## NpGdI$_4$Br$_4$ (space group P$\bar{1}$)
ML-r2SCAN+rVV10 results
estimated band gap: 0.52 eV

## Y$_3$Cr$_2$Pt$_2$Pb$_3$ intermetallic (space group I4$_1$/amd)
ML-DFT (r2SCAN) results
plasma frequency: 2.27 eV

## barium aluminum phosphide Ba$_3$Al$_2$P$_4$ (space group C2/c), (1 1 0) slab, from the bulk band edges
ML-DFT (r2SCAN) results
ionization potential: 3.27 eV

## barium calcium aluminum phosphide Ba$_2$CaAl$_2$P$_4$ (space group C2/m), Mg at the Al position (Mg$_\text{Al}$), in the growth that favours it most
ML-r2SCAN+rVV10 with HSE06 band edges results
remark: further charges may be stable
formation energy with Fermi level in mid gap: 0.25 eV

## Mo(110) coating on β-NaFeO2-structured LiGaO$_2$(010)
ML-r2SCAN+rVV10 results
remark: this method failed a lab check
work of separation: 2.11 J/m²

## Ta$_6$V$_2$Rh intermetallic (space group C2/m)
ML-DFT (r2SCAN) results
plasma frequency: 3.96 eV

## CaBi2Te4 (space group R-3m)
ML-r2SCAN, over all directions results
mean electron effective mass: 0.237 electron masses

## potassium cobalt oxide KCoO (space group I4/mmm)
ML-hybrid DFT (HSE06) results
estimated band gap: 2.28 eV

## ScNi on amorphous Al2O3
ML-DFT (r2SCAN) results
remark: a learned potential made the glass
unrelaxed work of separation: 3.23 J/m²

## barium cesium tin chloride Ba$_3$Cs$_2$Sn$_2$Cl$_2$ (space group P6$_3$/mmc)
ML-r2SCAN+rVV10 results
bulk modulus: 20.5 GPa

## LiB$_3$Cr$_2$O$_9$ (space group C2)
ML-r2SCAN+U results
hole mass: 3.7 m_e

## Mn$_2$K$_3$Cl$_2$F$_5$ (space group I4/mmm)
ML-r2SCAN+U results
hole mass: 13.8 m_e

## Ti$_5$GeAs$_2$ (space group I4/mcm)
ML-DFT (r2SCAN) results
bulk modulus: 147 GPa

## Ti12Be3In2N17 (space group Cm)
ML-DFT (PBEsol) results
resistivity at 300 K: 58 μΩ cm

## TiNi4S4Cl2 (space group Pnma)
ML-r2SCAN, quasi-harmonic to first order results
mean linear thermal expansion at 300 K by r2SCAN: 13.5 10⁻⁶/K

## orthorhombic Ba2InGaO5 (space group No. 74), Tb-on-In substitution
ML-hybrid DFT (HSE06) results
remark: further charges may be stable; 4f levels left out
transition level above valence band (+1/0): 0.03 eV